These calculated values have been blurred a little, so none is exact

1. HfO2 in Pca21, vacancy–vacancy complex (V_{Hf}–V_{O}): approximate hybrid DFT (HSE06) (remark: the host may rearrange around v_Hf–v_O(0); v_Hf can rearrange into a lower defect) Eb (positive if bound) for (V_{Hf}–V_{O}) (q = 0) from V_{Hf} (q = -2) + V_{O} (q = +2) 2.16 eV
2. 4H-SiC in P63mc, B on C's site next to Si on C's site: approximate hybrid DFT (HSE06) (remark: at or just beyond a band edge in HSE06) double donor level (+/2+) above Ev -0.32 eV